Predictions of a model fitted to DFT for materials that may not exist

When the Td-MoTe$_{2}$/single-layer ZrSe$_{2}$ junction is calculated with ML-r2SCAN+rVV10, the unrelaxed work of separation is 0.27 J/m². We ran ML-r2SCAN+rVV10 on Al (100) (Fm-3m) on a Nb$_{5}$Se$_{4}$ (100) (I4/m) substrate, lattice match 4 (remark: this method failed a lab check) and found that its work of separation is 0.86 J/m². When InAsSb (Sb content 50%)/GaAsSb (Sb content 81.25%) grown on Al$_{0.5625}$Ga$_{0.4375}$Sb(001) is calculated with ML-HSE06 + SOC (remark: this method failed a lab check), the electron barrier from the first layer into the second is 0.34 eV. We ran ML-r²SCAN on K2AgIn2AlTe6 [C2/c] (temperature: 300) and found that its mean lattice thermal conductivity with one isotope of each element at 300 K by the Boltzmann equation in r2SCAN is 0.295 W/(m K). We ran ML-r2SCAN+rVV10 with HSE06 band edges on interstitial Au in BaAgSb [P63/mmc] (remark: further charges may be stable) and found that its transition level above valence band (0/-1) is 0.15 eV. When Ag$_{5}$Cu$_{10}$ScY$_{2}$Zn$_{18}$ [P3, No. 143] is calculated with ML-r²SCAN, the plasma frequency is 4.16 eV. We ran ML-r²SCAN on FeNi$_{6}$Zn [P4/mmm, No. 123] and found that its energy of formation is -0.13 eV per atom. When the Cu (110)/single-layer PdS$_{2}$ junction is calculated with ML-r2SCAN+rVV10, the unrelaxed work of separation is 1.32 J/m². When a triclinic CaO$_{5}$Si$_{2}$(1 0 -1) slab (from the bulk band edges) is calculated with ML-r²SCAN, the ionization potential is 6.79 eV. When Bi$_{2}$Nb$_{2}$O$_{9}$Zn [Cmc2$_{1}$, No. 36] is calculated with ML-r²SCAN, the electronic permittivity by r2SCAN is 5.59. We ran ML-r2SCAN with HSE06 band edges on SiGe (110) contacted by Pt$_{2}$Si (remark: this method failed a lab check) and found that its electron barrier is 0.82 eV. When 4H-SiC with an a-Al$_{0.7}$Ca$_{0.3}$O$_{1.35}$ overlayer is calculated with ML-r2SCAN with hybrid band edges (remark: a learned potential made the glass; this method failed a lab check), the electron barrier is 0.78 eV.